Estimated by a model fitted to DFT

ML-estimated r2SCAN+rVV10 predicts that LaAlO₃(101̄4) covered by Al(111) (remark: this method failed a lab check: a work of adhesion's change between two substrates) has a W_sep of 1.25 J/m2.

ML-estimated r2SCAN+rVV10 gives CuS(0001) on LiGa(111) a W_sep of 1.39 J/m2.

ML-estimated r2SCAN+rVV10 gives AgCuS(010) on CaZrO₃(010) a W_sep of 0.54 J/m2.

ML-estimated r2SCAN+rVV10 gives Sc₅Si₃(0001) on Co₂FeAl(111) a W_sep of 3.92 J/m2.

ML-estimated r2SCAN+rVV10 gives CoGe(001) on LaSF(001) (remark: this method failed a lab check: work of separation) a W_sep of 1.58 J/m2.

ML-estimated r2SCAN+rVV10 gives TiH₂(101) on Nb₄N₅(100) a W_sep of 2.03 J/m2.

ML-estimated r2SCAN+rVV10 predicts that YH₂(111) on LiBr(100) (remark: this method failed a lab check: work of separation) has a W_sep of 0.4 J/m2.

ML-estimated r2SCAN+rVV10 predicts that YSi(111) covered by Tl(0001) (remark: this method has passed no lab check, and failed one on pairs that react) has a W_sep of 1.12 J/m2.

ML-estimated r2SCAN+rVV10 predicts that LaPO₄(001) covered by Sb(0001) (remark: this method failed a lab check: a work of adhesion's change between two substrates) has a W_sep of 0.32 J/m2.

ML-estimated r2SCAN+rVV10 gives Ta₂AlC(0001) on NaMgF₃(001) (remark: this method failed a lab check: work of separation) a W_sep of 1 J/m2.

ML-estimated r2SCAN+rVV10 predicts that SrPd₅(0001) on Bi₂MoO₆(120) (remark: this method failed a lab check: work of separation) has a W_sep of 1.43 J/m2.

ML-estimated r2SCAN+rVV10 predicts that RuO₂(110) on PdCu₃(110) has a W_sep of 1.92 J/m2.

ML-estimated r2SCAN+rVV10 gives NbTe₄(111) on TaNi₃(010) a W_sep of 3.14 J/m2.

ML-estimated r2SCAN+rVV10 predicts that Pm-3m MgAg(100) on P6/mmm LaZn5(10-10) has a W_sep of 2.26 J/m2.

ML-estimated r2SCAN+rVV10 predicts that PdAs₂(111) on MnTe(0001) (remark: this method failed a lab check: work of separation) has a W_sep of 1.31 J/m2.

ML-estimated r2SCAN+rVV10 gives LaCu₂(101̄1) on rhombohedral LaAlO₃(011̄2) (remark: this method failed a lab check: work of separation) a W_sep of 1.64 J/m2.

ML-estimated r2SCAN+rVV10 predicts that P-3m1 Ac2O3(0001) on P-421m AgYTe2(101) has a W_sep of 1.16 J/m2.

ML-estimated r2SCAN+rVV10 predicts that Si₃Ge(210) [diamond structure (310)] on Sr₂Sn(001) has a W_sep of 1.82 J/m2.

ML-estimated r2SCAN+rVV10 predicts that Cu₃Al(100) on PrBr₃(101̄0) (remark: this method failed a lab check: work of separation) has a W_sep of 0.32 J/m2.

ML-estimated r2SCAN+rVV10 predicts that In(001) on YSi(111) has a W_sep of 1.37 J/m2.

ML-estimated r2SCAN+rVV10 predicts that Pnma ZrPtGe(100) on P4/nmm NdSF(001) (remark: this method failed a lab check: work of separation) has a W_sep of 2.17 J/m2.

ML-estimated r2SCAN+rVV10 gives InBi(001) on KAlF₄(001) (remark: this method failed a lab check: work of separation) a W_sep of 0.22 J/m2.

ML-estimated r2SCAN+rVV10 gives Pb₂OClF(111) on SrTiO₃(100) a W_sep of 1.15 J/m2.

ML-estimated r2SCAN+rVV10 gives MnAl(201) on CaF₂(110) (remark: this method failed a lab check: work of separation) a W_sep of 0.83 J/m2.

ML-estimated r2SCAN+rVV10 gives In(001) on TaSb₂(101̄) a W_sep of 1.23 J/m2.

ML-estimated r2SCAN+rVV10 predicts that AlB₂(0001) on GaAs(111)B (remark: this method failed a lab check: work of separation) has a W_sep of 1.43 J/m2.

ML-estimated r2SCAN+rVV10 gives P63/mmc Be(0001) on Pm-3m TiIr3(100) a W_sep of 5.22 J/m2.

ML-estimated r2SCAN+rVV10 gives Ta₂B(211) on ErSb(100) a W_sep of 2.39 J/m2.

ML-estimated r2SCAN+rVV10 predicts that Fm-3m Ag(111) on P-3m1 SrZn2As2(10-11) (remark: this method failed a lab check: work of separation) has a W_sep of 1.02 J/m2.

ML-estimated r2SCAN+rVV10 gives Sn(100) on CuAl(101̄) a W_sep of 1.57 J/m2.

ML-estimated r2SCAN+rVV10 predicts that Mg(101̄0) on HgCdTe₂(100) [zincblende (110)] (remark: this method failed a lab check: work of separation) has a W_sep of 1.14 J/m2.

ML-estimated r2SCAN+rVV10 predicts that Pd(111) on RbTmS₂(0001) (remark: this method failed a lab check: work of separation) has a W_sep of 0.51 J/m2.